compound & space group & case & theory & formation enthalpy [eV] \\
\hline
Ta4C3As2 & I4mm & neutral C vacancy, C-rich & ML-r2SCAN meta-GGA & 0.8 \\
Os$_{8}$Ag$_{5}$O$_{24}$ & P222, no. 16 & neutral vacancy on the O sublattice, under oxygen-rich conditions & ML-r2SCAN meta-GGA & 1.7 \\
Pd$_{2}$Y & Cmcm, no. 63 & neutral vacancy on the Pd sublattice, under palladium-rich conditions & ML-r2SCAN meta-GGA & 1.4 \\
Ta$_{2}$Pt$_{4}$Si$_{5}$ & Ibam, no. 72 & neutral vacancy on the Pt sublattice, under platinum-rich conditions & ML-r2SCAN meta-GGA & 1.5 \\
Zr4BN3 & Pm-3m & neutral N vacancy, N-rich & ML-r2SCAN meta-GGA & 3.6 \\
Co$_{3}$Fe$_{2}$Th & P6/mmm, no. 191 & neutral vacancy on the Th sublattice, under thorium-rich conditions & ML-r2SCAN meta-GGA & 3.6 \\
V$_{3}$Al$_{2}$CoO$_{8}$ & R-3m, no. 166 & neutral vacancy on the O sublattice, under oxygen-rich conditions & ML-r2SCAN meta-GGA & 5.9 \\
AlMn$_{8}$Hf$_{3}$ & P3m1, no. 156 & neutral vacancy on the Al sublattice, under aluminum-rich conditions & ML-r2SCAN meta-GGA & 3.0 \\
Ca$_{3}$CuHf$_{5}$ & P6$_{3}$/mcm, no. 193 & neutral vacancy on the Hf sublattice, under hafnium-rich conditions & ML-r2SCAN meta-GGA & 1.8 \\
AgPt & Pm-3m, no. 221 & neutral vacancy on the Pt sublattice, under platinum-rich conditions & ML-r2SCAN meta-GGA & 0.7 \\
PdAc$_{3}$N & Pnma, no. 62 & neutral vacancy on the N sublattice, under nitrogen-rich conditions & ML-r²SCAN+rVV10 & 3.2 \\
Al$_{2}$Sb$_{3}$As$_{6}$Se$_{4}$ & Pba2, no. 32 & neutral vacancy on the Al sublattice, under aluminum-rich conditions & ML-r²SCAN+rVV10 & 3.1 \\
Co$_{2}$Lu$_{2}$O$_{7}$ & Fd-3m, no. 227 & neutral vacancy on the O sublattice, under oxygen-rich conditions & ML-r2SCAN meta-GGA & 1.6 \\
Al$_{2}$AsS$_{4}$ & P4/nnc, no. 126 & neutral vacancy on the S sublattice, under sulfur-rich conditions & ML-r²SCAN+rVV10 & 3.0 \\
Ir19Ga16Si26 & I4/mmm & neutral Ir vacancy, Ir-rich & ML-r2SCAN meta-GGA & 0.1 \\
Nb$_{6}$As$_{7}$ & R-3m, no. 166 & neutral vacancy on the As sublattice, under arsenic-rich conditions & ML-r2SCAN meta-GGA & 2.5 \\
SO & Fm-3m, no. 225 & neutral vacancy on the O sublattice, under oxygen-rich conditions & ML-r²SCAN+rVV10 & 1.2 \\
InSc$_{3}$N$_{4}$ & P4/nmm, no. 129 & neutral vacancy on the N sublattice, under nitrogen-rich conditions & ML-r2SCAN meta-GGA & 1.3 \\
Pt$_{6}$NiGa$_{27}$Sc$_{9}$ & Pm, no. 6 & neutral vacancy on the Pt sublattice, under platinum-rich conditions & ML-r2SCAN meta-GGA & 2.4 \\
CaCuSn & Pnma & neutral Cu vacancy, Cu-rich & ML-r2SCAN meta-GGA & 0.7 \\
Cd$_{12}$Zn$_{4}$Mg$_{25}$Ca$_{2}$ & Cccm, no. 66 & neutral vacancy on the Zn sublattice, under zinc-rich conditions & ML-r2SCAN meta-GGA & 0.6 \\
PdAlPr$_{3}$ & F-43m, no. 216 & neutral vacancy on the Pd sublattice, under palladium-rich conditions & ML-r2SCAN meta-GGA & 2.1 \\
AlGe3O8 & Immm & neutral Ge vacancy, Ge-rich & ML-r2SCAN meta-GGA & 9.5 \\
Zr$_{5}$Sc$_{2}$O$_{13}$ & P1, no. 1 & neutral vacancy on the O sublattice, under oxygen-rich conditions & ML-r2SCAN meta-GGA & 6.1 \\
BaSrCuTeO6 & Pmc21 & neutral O vacancy, O-rich & ML-r²SCAN+U & 2.6 \\
RhPdY$_{2}$Si$_{2}$ & Pmc2$_{1}$, no. 26 & neutral vacancy on the Y sublattice, under yttrium-rich conditions & ML-r2SCAN meta-GGA & 3.8 \\
NbSbO5 & P-1 & neutral O vacancy, O-rich & ML-r2SCAN meta-GGA & 2.9 \\
KTh2S4 & P21/m & neutral K vacancy, K-rich & ML-r²SCAN+rVV10 & 1.8 \\
TaIrAl & Cmcm & neutral Ta vacancy, Ta-rich & ML-r2SCAN meta-GGA & 2.4 \\
Ir$_{3}$La$_{2}$CaSi$_{9}$ & Fmm2, no. 42 & neutral vacancy on the La sublattice, under lanthanum-rich conditions & ML-r2SCAN meta-GGA & 5.1 \\
AlZr$_{2}$O & Cmcm, no. 63 & neutral vacancy on the O sublattice, under oxygen-rich conditions & ML-r2SCAN meta-GGA & 5.7 \\
Mo$_{3}$InTi$_{4}$ & P4/mmm, no. 123 & neutral vacancy on the In sublattice, under indium-rich conditions & ML-r2SCAN meta-GGA & 2.8 \\